Surrogate-model predictions

{"compound": "interface between RuAl(110) and TaN(112̄0) (ε-TaN type)", "method": "estimated r²SCAN+rVV10", "remark": "this method has passed no lab check, and failed one on pairs that react", "work of separation [J/m²]": 3.15}
{"compound": "interface between Sr(111) and rutile-type SnO₂(110)", "method": "estimated r²SCAN+rVV10", "remark": "this method failed a lab check: a work of adhesion's change between two substrates", "work of separation [J/m²]": 2.54}
{"compound": "γ-Ni(100)/tetragonal CuAl₂(101)", "method": "estimated r²SCAN+rVV10", "work of separation [J/m²]": 4.26}
{"compound": "cubic Laves phase YRh₂(111)/hexagonal Ta₄AlC₃(0001)", "method": "estimated r²SCAN+rVV10", "work of separation [J/m²]": 3.76}
{"compound": "hexagonal Be(0001)/cubic Tl₂PtCl₆(100)", "method": "estimated r²SCAN+rVV10", "remark": "this method failed a lab check: work of separation", "work of separation [J/m²]": 0.3}
{"compound": "fcc Cu(110)/cubic Rb₂TeCl₆(111)", "method": "estimated r²SCAN+rVV10", "remark": "this method failed a lab check: work of separation", "work of separation [J/m²]": 0.88}
{"compound": "trigonal Ho₂O₂Se(011̄1)/cubic KCl(110)", "method": "estimated r²SCAN+rVV10", "work of separation [J/m²]": 0.35}
{"compound": "MgCu2-type NdPt₂(111)/413 MAX phase AlTi₄N₃(0001)", "method": "estimated r²SCAN+rVV10", "work of separation [J/m²]": 3.84}